Estimated by a model fitted to DFT

Within ML-estimated HSE06, a nearest-neighbor pair of a Hf atom occupying an In site and an As atom occupying an In site in bixbyite In2O3 is found to have a fixed-charge binding energy for As_In(0) + Hf_In(+1) → As_In–Hf_In(+1) of 0.25 eV. Within ML-estimated HSE06, the Be-on-Al substitution and Ca occupying one Al site on neighbouring sites in α-Al2O3 (remark: shallow levels aren't counted) is found to have a 0/-1 level below the conduction band minimum of 6.64 eV. Within surrogate HSE06, Te on Si's site next to Te on Si's site in 3C-SiC [F-43m] is found to have a complex binding energy for total charge +2 of -0.93 eV. Cu migration by the interstitial mechanism in Si [Fd-3m] (diamond-cubic, charge -1) was studied in surrogate r2SCAN, where its hopping barrier for long-range diffusion equals 0.51 eV.